MoO12Sc2Te3 in P1, No. 1, neutral Te vacancy, Te-rich conditions
functional: ML-r2SCAN+rVV10
defect formation energy: 5.86 eV

LaMo2O8Sr3 in Amm2, No. 38, neutral La vacancy, La-rich conditions
functional: ML-DFT-r2SCAN
defect formation energy: 6.04 eV

In2SiTe in R3m, No. 160, neutral Te vacancy, Te-rich conditions
functional: ML-r2SCAN+rVV10
defect formation energy: 2.22 eV

ordered Mg0.75Zn0.25Te in I-42m, No. 121, neutral Te vacancy, Te-rich conditions
functional: ML-r2SCAN+rVV10
defect formation energy: 3.78 eV

Co4As3P in Pm, neutral As vacancy, As-rich
functional: ML-DFT-r2SCAN
defect formation energy: 1.55 eV

Al2NiTe4 in R-3m, No. 166, neutral Ni vacancy, Ni-rich conditions
functional: ML-r2SCAN+rVV10
defect formation energy: 0.99 eV

C2F3La2LiN4 in C2/c, No. 15, neutral Li vacancy, Li-rich conditions
functional: ML-DFT-r2SCAN
defect formation energy: 4.24 eV

CuLa2S5Sb in Ima2, No. 46, neutral Sb vacancy, Sb-rich conditions
functional: ML-DFT-r2SCAN
defect formation energy: 1.88 eV

Er8Pd7PtSbSn7 in Cmm2, No. 35, neutral Sn vacancy, Sn-rich conditions
functional: ML-DFT-r2SCAN
defect formation energy: 2.81 eV

AISe (AgInSe2) in I-42d, No. 122, neutral Se vacancy, Se-rich conditions
functional: ML-r2SCAN+rVV10
defect formation energy: 2.17 eV

Ag2O5SiTi in P4/nmm, No. 129, neutral Si vacancy, Si-rich conditions
functional: ML-DFT-r2SCAN
defect formation energy: 12.20 eV

AlCrS3 in Pnma, No. 62, neutral Al vacancy, Al-rich conditions
functional: ML-DFT-r2SCAN
defect formation energy: 5.64 eV

Ba9Er2Ho3Ir20La6 in Im-3m, No. 229, neutral Ba vacancy, Ba-rich conditions
functional: ML-DFT-r2SCAN
defect formation energy: 2.00 eV

CsPbS2 in P21/c, No. 14, neutral S vacancy, S-rich conditions
functional: ML-DFT-r2SCAN
defect formation energy: 0.56 eV

CaInSn in Pnma, No. 62, neutral Ca vacancy, Ca-rich conditions
functional: ML-DFT-r2SCAN
defect formation energy: 1.74 eV

Li3Ni4Pu in Pmmn, No. 59, neutral Li vacancy, Li-rich conditions
functional: ML-DFT-r2SCAN
defect formation energy: 0.93 eV

H3Hf9N5Sc6 in Cmm2, No. 35, neutral N vacancy, N-rich conditions
functional: ML-DFT-r2SCAN
defect formation energy: 4.36 eV

GeLa3NiS7 in P1, No. 1, neutral S vacancy, S-rich conditions
functional: ML-r2SCAN+rVV10
defect formation energy: 1.88 eV

Fe2O2Sr2Te3 in C2/m, No. 12, neutral Te vacancy, Te-rich conditions
functional: ML-r2SCAN+rVV10
defect formation energy: 1.94 eV

TaNb2Re in Immm, neutral Re vacancy, Re-rich
functional: ML-DFT-r2SCAN
defect formation energy: 3.63 eV

CsPrS2 in P63/mmc, neutral Cs vacancy, Cs-rich
functional: ML-r2SCAN+rVV10
defect formation energy: 3.92 eV

AlBa2CuS4 in I-4, No. 82, neutral Al vacancy, Al-rich conditions
functional: ML-r2SCAN+rVV10
defect formation energy: 4.57 eV

Ca4O3 in Pmmn, No. 59, neutral Ca vacancy, Ca-rich conditions
functional: ML-DFT-r2SCAN
defect formation energy: 1.00 eV

N5Ta2V in Cmcm, No. 63, neutral N vacancy, N-rich conditions
functional: ML-DFT-r2SCAN
defect formation energy: 1.18 eV

Co3MoSc2 in P63/mmc, No. 194, neutral Co vacancy, Co-rich conditions
functional: ML-DFT-r2SCAN
defect formation energy: 1.68 eV

NS4Sc5 in I4/m, No. 87, neutral Sc vacancy, Sc-rich conditions
functional: ML-DFT-r2SCAN
defect formation energy: 1.00 eV

Mg2O4Pd in Pnma, No. 62, neutral O vacancy, O-rich conditions
functional: ML-DFT-HSE06
defect formation energy: 2.20 eV

Bi2Ge2O7 in Fd-3m, No. 227, neutral O vacancy, O-rich conditions
functional: ML-DFT-r2SCAN
defect formation energy: 3.67 eV

Nb4O8V in P63/mmc, No. 194, neutral Nb vacancy, Nb-rich conditions
functional: ML-DFT-r2SCAN
defect formation energy: 3.83 eV

sulfur(VI) oxide (SO3) in P21/m, No. 11, neutral O vacancy, O-rich conditions
functional: ML-r2SCAN+rVV10
defect formation energy: 1.75 eV

B4Lu3Mg16O38Sb3Sn2 in P-1, No. 2, neutral O vacancy, O-rich conditions
functional: ML-DFT-r2SCAN
defect formation energy: 3.76 eV

B2Ga2Rh3Ru7 in P4122, No. 91, neutral Ru vacancy, Ru-rich conditions
functional: ML-DFT-r2SCAN
defect formation energy: 1.22 eV